NaTaO3 (No. 62), point defect H_i by an ML model of the study of a defect (r²SCAN, against HSE06's band edges) (remark: further charges may be stable) -> defect formation energy (DFE) with EF at the center of the band gap, under defect-favoring growth conditions -0.11 eV
InSnSbO6 (No. 102), point defect P_In, in the growth that favours it most by ML-r²SCAN with HSE06 band edges (remark: further charges may be stable) -> formation energy for EF in the middle of the band gap -0.19 eV
monazite-type LaVO4, point defect N_O, in the growth that favours it most by ML-r²SCAN with HSE06 band edges (remark: further charges may be stable) -> formation energy for EF in the middle of the band gap 2.45 eV
ordered Ga0.75In0.25N (No. 6), point defect Au_In, in the growth that favours it most by ML-r²SCAN with HSE06 band edges (remark: further charges may be stable) -> formation energy for EF in the middle of the band gap 5.26 eV
MgSiAs2 (No. 122), point defect As_Si, in the growth that favours it most by ML-r²SCAN with HSE06 band edges (remark: further charges may be stable) -> formation energy for EF in the middle of the band gap 1.00 eV
HgTiO3 (R3c), interstitial O by an ML model of the study of a defect (r²SCAN, against HSE06's band edges) (remark: further charges may be stable) -> defect formation energy (DFE) with EF at the center of the band gap, under defect-favoring growth conditions 2.77 eV
TlTa3O9 (No. 11), point defect Cu_i by an ML model of the study of a defect (r²SCAN, against HSE06's band edges, with one trapped carrier's self-interaction removed) (remark: further charges may be stable) -> defect formation energy (DFE) with EF at the center of the band gap, under defect-favoring growth conditions -0.67 eV
MgCdSe2 (P-4m2), N on Se's site by an ML model of the study of a defect (r²SCAN+rVV10, against HSE06's band edges) (remark: further charges may be stable) -> defect formation energy (DFE) with EF at the center of the band gap, under defect-favoring growth conditions 2.44 eV